Estimates, from a fitted model

Columns: ML-estimated Poisson's ratio; ML-estimated bulk modulus B [GPa]; ML-estimated thermal conductivity [W/(m K)]
CHf4N4Zr is 0.24 260 47
Ba0.92Ni4As5.28Sn6.72 is 0.28 90 15
Fe2Yb (Fd-3m) is 0.28 100 14
FeMnW is 0.27 240 11
Eu2BaGa2O7 (I4/mmm) is 0.28 130 3.9
Ba3Cs4Fe2O17S3 is 0.30 44 1.4
Sr2GeO4 is 0.28 90 2.6
BrF4Rb (C2/c) is 0.30 15 0.73
BrHo4NdO15Pb4 is 0.31 120 1.1
B3H4HgN7 is 0.33 22 2.5
Ni5O7Rb4 is 0.32 45 3.0
Ti2AlC0.2N0.8 is 0.20 170 26
GeH2O5Pb2 is 0.29 42 1.4
Rb6Ga8O15 is 0.29 71 4.0
H4O6SSr is 0.34 41 1.0
C0.72N0.08Co6.32W0.88 is 0.31 240 10
Ti3Si0.6Ge0.4C2 is 0.20 170 33
Sm0.3La0.7 is 0.27 30 8
NaNdO4Ti is 0.27 120 2.0
Ge2SiZr3 is 0.23 140 19
Hf2O2Pd3Zr3 is 0.33 180 6.3
AuCoCr is 0.31 160 19
Ga4SbTi4Zr is 0.24 120 6.4
PtTa is 0.30 260 38